Approximate values from a learned model for possibly hypothetical materials

When orthorhombic GeS(100) on an orthorhombic BaZnF4(010) substrate is calculated with ML-r2SCAN+rVV10 with HSE06 band edges, the band offset VBM(GeS) − VBM(BaZnF4) is 4.1 eV.
When amorphous La33Zn15Se52 is calculated with ML-r2SCAN with HSE06's shift (remark: a learned potential made the glass; this method failed a lab check), the predicted optical band gap Eg from the Tauc plot is 2.5 eV.
We ran ML-r²SCAN on the Hf_N–N_Hf double antisite in Hf2ON in R-3m, no. 166 (charge: 0) and found that its swap energy ΔE_swap for two nearby atoms is 7.8 eV.
When amorphous Sn48Sc26Ga19Zn7 oxide is calculated with ML-r2SCAN+rVV10 (remark: a learned potential made the glass), the tensile modulus is 128 GPa.